According to ML-DFT (r2SCAN), the (010) surface of Ba2YInS5 (Cmc21) has a surface energy of 0.49 J/m2.